Compound & Space group & Case & Theory & Remark & Result \\
\hline
Mn₃Sr/a-Al₂O₃ stack & - & - & ML-r²SCAN & a learned potential made the glass; this method failed a lab check & effective work function 3.27 eV \\
amorphous Ge70Ta30 oxide & - & - & ML-r2SCAN+rVV10 & a learned potential made the glass & density 4.98 g/cm³ \\
Co(0001) on PbF2(110) (fluorite structure) & - & - & ML-r2SCAN+rVV10 with HSE06 band edges & - & electron barrier 2.31 eV \\
Be2Ge2As3P & C2 & N on As's site, in the growth that favours it most & ML-r2SCAN+rVV10 with HSE06 band edges & further charges may be stable & formation energy with Fermi level in mid gap 2.55 eV \\
LaCuMgS3 & P21/m & - & ML-r²SCAN & - & electron effective mass 0.61 electron masses \\
BeGeN₂ & Pna2₁ & copper incorporated on the beryllium sublattice & ML-HSE & further charges may be stable & transition level above valence band (0/-1) 2.20 eV \\
amorphous Zr63Nb37 oxide & - & - & ML-r2SCAN with HSE06's shift & a learned potential made the glass; this method failed a lab check & estimated Tauc gap 4.36 eV \\
SnNd2Si2Se8 & Cm & (20-1) surface & ML-r2SCAN+rVV10 & - & surface energy 0.35 J/m² \\
Sr₃Ag₃Zn₂ & Cmcm & - & ML-r²SCAN & - & plasma energy in r2SCAN 3.15 eV \\
SrZn₂ & Imma & - & ML-r²SCAN & - & mean linear thermal expansion at 300 K 21.9 ppm/K \\
Sr4FeCuBi2O12 & P1 & - & ML-r2SCAN+U & - & electron effective mass 0.89 electron masses \\
Th5BSb4 & I4/m & (310) surface & ML-r2SCAN+rVV10 & - & work function 3.43 eV \\
TiGeO₃ & R3̄ & nitrogen incorporated on the oxygen sublattice & an ML model of the study of a defect (r2SCAN+rVV10, against HSE06's band edges, with one trapped carrier's self-interaction removed) & further charges may be stable & defect's formation energy in mid-gap, under the growth that favours it 1.35 eV \\
fresnoite-type Na₂VO(P₂O₇) & - & neutral vanadium vacancy, V-rich & ML-r²SCAN & - & formation energy 9.38 eV \\
Cs4UO2(CO3)3 & C2/c & at 300 K & ML-r²SCAN & - & isotopically pure lattice thermal conductivity 0.54 W/(m K) \\
Rb₂TiMoN₄ & I4̄ & - & ML-r²SCAN & - & estimated band gap 1.67 eV \\
Ru₃Si & P6₃/mmc & (101̄0) face & ML-r²SCAN & - & surface energy 1.94 J/m² \\
Ag₉Mo₂Si₂ & I4̄3m & - & ML-r2SCAN, quasi-harmonic to first order & - & mean linear thermal expansion at 300 K by r2SCAN 16.4 10⁻⁶/K \\
GdBiO₂Br₂ & P4mm & - & ML-r2SCAN+rVV10 & - & hole mass 1.62 m_e \\
PbO & P4/nmm & S on O's site, in the growth that favours it most & ML-r2SCAN+rVV10 with HSE06 band edges & further charges may be stable & formation energy with Fermi level in mid gap 1.59 eV \\
CsScTiO4 & P4/nmm & - & ML-r²SCAN & - & estimated band gap 3.13 eV \\
CaNiSb & P6₃cm & - & ML-r²SCAN & - & bulk modulus 69 GPa \\
amorphous Te-Se-Ga (32 at.% Se and 17 at.% Ga, balance Te) & - & - & ML-r2SCAN+rVV10 & a learned potential made the glass & Young's modulus 21.6 GPa \\
Y₈Sc₄Mn₃S₂₁ & Cm & neutral manganese vacancy, Mn-rich & ML-r2SCAN+rVV10 & - & formation energy 2.28 eV \\
Te impurity in Pt at T = 650 K & - & - & ML-r²SCAN & - & free energy of segregation to grain boundaries -0.74 eV \\
WMn3C4 & Pm & - & ML-r²SCAN & - & bulk modulus 239 GPa \\
Gd₈Lu₇GaO₂₄ & P1̄ & - & ML-r2SCAN+D4 & - & formation energy -3.70 eV per atom \\
PbTiO₃/Sr₀.₅Pb₀.₅Hf₀.₅Ti₀.₅O₃ heterostructure on SrHfO₃(001) & - & - & an ML model of a dielectric-dependent hybrid+SOC & this method failed a lab check & electron barrier from the first layer into the second 0.90 eV \\
Zr₁₂Ge₅C₈ & P6̄2m & - & ML-r²SCAN & - & shear modulus 116 GPa \\
TiN(100)/BaTiF₆(011̄2), fit 3 & - & - & ML-r2SCAN+rVV10 & this method failed a lab check & work of separation 0.74 J/m² \\
Pd3Cu on amorphous ZrO2 & - & - & ML-r²SCAN & a learned potential made the glass; this method failed a lab check & effective work function 4.80 eV \\
VAu₂ contact on c-BN(001) & - & - & ML-r²SCAN & - & interface energy 3.78 J/m² \\